Surrogate-model predictions

Pmn21 WTe2(001) on I-42d ZnSnSb2(101) by surrogate r²SCAN+rVV10 (remark: this method failed a lab check: work of separation) => work of separation (WoS) 0.35 J/m^2
orthorhombic BaZnF4 (110) grown on cubic MgO (100) by surrogate r²SCAN+rVV10 => work of separation (WoS) 0.85 J/m^2